Estimated by a model fitted to DFT

* GaSb, Hf_Ga bound to a nearest-neighbour Ga vacancy [-2], zinc-blende: ML-predicted r2SCAN kinetic barrier to long-range diffusion 1.98 eV